formula  space group  case  method  remark  result
(112̄0)-oriented MgS surface  P6₃mc  from the bulk band edges  ML-r2SCAN meta-GGA  -  ionization energy 6.82 eV
amorphous SiO2/HfO2 with an oxide layer of 75% Ca and 25% Po  -  -  ML-r2SCAN meta-GGA  a learned potential made the glass; this method failed a lab check; the HfO2 is largely crystalline  V_th shift -0.982 V
(011̄2)-oriented RaSn₂TeSe₂ surface  P3̄m1  -  ML-r²SCAN+rVV10  -  ionization energy 4.00 eV
Mn₄CrF₁₀  R3̄m  -  ML-r²SCAN+U  -  estimated energy gap 1.56 eV
BaRh₆LiAs₃  P6̄m2  -  ML-r2SCAN meta-GGA  -  estimated energy gap 0.00 eV
monolayer SnS on RuO2(110)  -  -  ML-r²SCAN+rVV10  -  work of adhesion W_adh for rigid separation 1.90 J m-2
Bi  R3̄m  isolated S impurity  ML-r²SCAN+rVV10  -  ΔH_sol (elemental solute reference) 0.30 eV
a-Zr–Nb (61 at.% Zr and 39 at.% Nb, density 3.097 g/cm³)  -  -  ML-r²SCAN+rVV10  a learned potential made the glass  elastic modulus (E) 122 GPa
thorium oxytelluride (001) [P4/nmm] with a strontium metaniobate (010) [P2₁/c] overlayer  -  -  ML-r²SCAN+rVV10 with HSE06 band edges  -  valence band discontinuity ΔE_v (positive if higher in the film) -2.18 eV
single-layer platinum disulfide contacted by zirconium carbide (100)  -  -  ML-r²SCAN+rVV10  -  work of adhesion W_adh for rigid separation 0.84 J m-2
RbAlMoO5  Cc  (150) surface  ML-r2SCAN meta-GGA  -  ionization energy 6.04 eV
P63mc CdS(10-10) on I-42d CaGeN2(001)  -  -  ML-r²SCAN+rVV10 with HSE06 band edges  -  valence band discontinuity ΔE_v (positive if higher in the film) -0.21 eV
MgAl₃GeN₅  P4₃  -  ML-r2SCAN meta-GGA  -  formation energy per atom -1.22 eV per atom
enargite-type Cu₃PS₄  -  V_Cu migration, ion charge: 1, path: the easiest  ML-r²SCAN on a learned potential's paths  -  E_m 0.76 eV
(100)-oriented Sc₅Ga₂Ge₂ surface  Cmce  -  ML-r2SCAN meta-GGA  -  surface formation energy 1.16 J m-2
monolayer ZrS2 on Cu(100)  -  -  ML-r²SCAN+rVV10  -  work of adhesion W_adh for rigid separation 1.27 J m-2